Ba7Br2F12 (P-6) | ML-r2SCAN meta-GGA | maximum longitudinal piezoelectric coefficient d_33*: 4.5 pC/N
RaLaZnNbO6 (P1) | ML-r2SCAN meta-GGA | highest longitudinal piezoelectric constant e: 1.86 C/m²
Hf6Mn7Al16 (Fm-3m) | ML-r2SCAN meta-GGA | bulk modulus −V(∂P/∂V): 109 GPa
Sr2Ga2Pd3Pt3 (Cmce) | ML-r2SCAN meta-GGA | electronic DOS at the Fermi energy: 0.315 per eV per atom
SrCePd2In4 (Amm2) | ML-r2SCAN meta-GGA | single-crystal elastic constant C33: 87 GPa
Sr2V15O32 (R-3) | ML-r2SCAN meta-GGA | magnetization M: 0.229 μ_B/atom
SrGeP (P2_1/m) | ML-r2SCAN+rVV10 | interband imaginary permittivity ε″ at 2 eV: 7.3
LiLu2CuSe4 (P-3m1) | ML-r2SCAN shifted to the HSE06 gap | double refraction for 589 nm light: 0.101